These calculated values have been blurred a little, so none is exact.

The approximate HSE06 hybrid DFT result for the binding energy (energy cost of separating the pair) for (Ga_Hf-Sc_Hf)^{4-} from Ga_Hf^{3-} + Sc_Hf^{-} of Ga on Hf's site next to Sc on Hf's site in HfZrO4 (Pc, an ordered alloy) (remark: Ga_Hf–Sc_Hf(-4) can rearrange into a lower defect; some electrons of Ga_Hf–Sc_Hf(-4) may be the host's own; the host may rearrange around Ga_Hf–Sc_Hf(-4); some electrons of Ga_Hf(-3) may be the host's own; the host may rearrange around Ga_Hf(-3)) is about -0.62 eV.
Our approximate r²SCAN (VASP, relaxed) estimate of the n-SBH change for Sb for Si in plane 1 (site 5, with 4 Ti and 2 Si as neighbours) at a contact of amorphous Ti0.50(Si,Ge)0.50 on Si0.5Ge0.5, wide sample 4 is 0.01 eV.
If approximate r2SCAN meta-GGA is used for V_Ni-mediated Ag_Ni diffusion in nickel (Ni), the resulting binding energy of the solute-vacancy pair (positive when bound) is 0.28 eV.
Q: What is the approximate HSE06 with spin–orbit coupling n-SBH change for the tin impurity replacing the silicon atom at site 2 (surrounded by 4 Si) in atomic layer 4 of sample 3 of an amorphous Ti0.33(Si,Ge)0.67 contact to Si0.5Ge0.5? A: about 0.0 eV.
[approximate HSE06 hybrid DFT] The binding energy (energy cost of separating the pair) for neutral defects for S on O's site next to Sr on Hf's site in monoclinic HfO2 (P21/c) (remark: the host may rearrange around Sr_Hf(0)) is about 3.39 eV.
With approximate HSE06 hybrid DFT, the binding energy (energy cost of separating the pair) for neutral defects for a vacancy–Zn defect pair (VIn–ZnIn) in indium phosphide (InP) (remark: Zn_In–v_In(0) can rearrange into a lower defect; the host may rearrange around Zn_In–v_In(0); Zn_In–v_In can rearrange into a lower defect; v_In(0) can rearrange into a lower defect; the host may rearrange around v_In(0); v_In can rearrange into a lower defect) is 2.02 eV.
Modelling the In0.5625Al0.1875Ga0.25As/InP heterojunction, coherently strained to (110)-oriented InP with approximate HSE06 with spin–orbit coupling, one finds that the valence band lineup (In0.5625Al0.1875Ga0.25As measured from InP) is 0.45 eV.
If you need the conduction band lineup (PtSeS measured from PtSe2) for PtSeS on PtSe2, approximate r²SCAN+rVV10 with HSE06 band edges gives -0.51 eV.
This section concerns V_Si-mediated Ga_Si diffusion in silicon (Si) (charge state -1, unpaired electrons: 2), whose migration barrier for 3D percolation in approximate HSE06 hybrid DFT is 1.6 eV.
Note that the approximate r2SCAN meta-GGA vacancy formation energy (Evf) for V_Ta-mediated Ag_Ta diffusion in bcc tantalum (Im-3m) is about 2.8 eV.
